A fitted model's guesses for real and hypothetical materials.

crystal & symmetry & theory & K$_{0}$ [GPa] \\
\hline
Ba6CaNi2W3O18 & P-3m1 & ML-r²SCAN+U & 129 \\
PdSn$_{4}$ & #68 & ML-r2SCAN & 66 \\